formula & method & interface energy [J/m^2] \\
\hline
Ru on 4H-SiC(000-1) & ML-r²SCAN & 1.31 \\
NiGa on 4H-SiC(000-1) & ML-r²SCAN & 1.62 \\
β-Ga$_{2}$O$_{3}$(001)–YSe interface & ML-r²SCAN & -2.96 \\
Ga$_{2}$AsP(110)–MnSi interface & ML-r²SCAN & 2.15 \\